Machine-learning estimates, not calculations

formula & functional & remark & result \\
\hline
Fm-3m LaS(100) on I-42d AgAlS2(101) & ML-estimated r2SCAN+rVV10 & this method failed a lab check: work of separation & work of separation per unit area 1.13 J/m^2 \\
AcH2(111) (Fm-3m) on LaMg3(100) (Fm-3m) & ML-estimated r2SCAN+rVV10 & - & work of separation per unit area 1.16 J/m^2 \\
Ta4N5(001) (I4/m) on Mo2N(001) (I41/amd) & ML-estimated r2SCAN+rVV10 & - & work of separation per unit area 2.66 J/m^2 \\
LaGa2(10-11) (P6/mmm) on LaCu2(10-10) (P6/mmm) & ML-estimated r2SCAN+rVV10 & - & work of separation per unit area 2.4 J/m^2 \\
Cu6Sn5(100) (C2/c) on SrV2O6(001) (Pnma) & ML-estimated r2SCAN+rVV10 & this method failed a lab check: work of separation & work of separation per unit area 0.62 J/m^2 \\
WB(001) (I41/amd) on NbIr3(110) (Pm-3m) & ML-estimated r2SCAN+rVV10 & - & work of separation per unit area 5.35 J/m^2 \\
PaIr3(100) (Pm-3m) on ScAl3(100) (Pm-3m) & ML-estimated r2SCAN+rVV10 & - & work of separation per unit area 6.41 J/m^2 \\
P4/mmm NbIr(110) on I4/mcm Ta2B(101) & ML-estimated r2SCAN+rVV10 & - & work of separation per unit area 5.4 J/m^2 \\
interface between K(110) and AlPO4(10−12) & ML-estimated r2SCAN+rVV10 & this method failed a lab check: a work of adhesion's change between two substrates & interface separation energy 0.52 J/m^2 \\
PtTe(0001) (R-3m) on Ge2ON2(010) (Cmc21) & ML-estimated r2SCAN+rVV10 & this method failed a lab check: work of separation & work of separation per unit area 0.51 J/m^2 \\
Sr(001) on VSi2(0001) (C40 structure) & ML-estimated r2SCAN+rVV10 & this method has passed no lab check, and failed one on pairs that react & interface separation energy 1.4 J/m^2 \\
LaSb(100) (Fm-3m) on Hf(0001) (P63/mmc) & ML-estimated r2SCAN+rVV10 & - & work of separation per unit area 2.04 J/m^2 \\